crystal & symmetry & system & theory & remark & result \\
\hline
ordered In$_{0.25}$Al$_{0.75}$P & P$\bar{4}$3m & V$_\text{P}$ & ML-HSE06 & further charges may be stable & transition level above valence band (+1/0) 1.65 eV \\
ordered MgGe$_{0.5}$Si$_{0.5}$As$_{2}$ & I$\bar{4}$ & Li$_\text{Mg}$ & ML-DD-RSH-CAM & further charges may be stable & transition level above valence band (0/-1) 0.07 eV \\
Pb16PtZr16O47 & P1 & - & ML-HSE06 & - & predicted band gap 2.58 eV \\
Se solute in Co at 750 K & - & - & ML-r2SCAN & - & free energy of segregation to grain boundaries -0.77 eV \\
LaFrSe$_{2}$ & R$\bar{3}$m & - & ML-r2SCAN & - & static dielectric constant 12.9 \\
crystalline Hf$_{3}$WN$_{4}$ gate electrode on ZrO$_{2}$, interfacial oxygen 4.5 nm⁻² & - & - & ML-r2SCAN & a learned potential made the glass; this method failed a lab check & effective work function 3.93 eV \\
GaCu$_{2}$Mg & P6$_{3}$/mmc & - & ML-r2SCAN & - & predicted band gap 0.00 eV \\
(101) Zn$_{2}$Pd$_{2}$Ba surface & Fddd & - & ML-r2SCAN+rVV10 & - & surface energy 0.96 J/m2 \\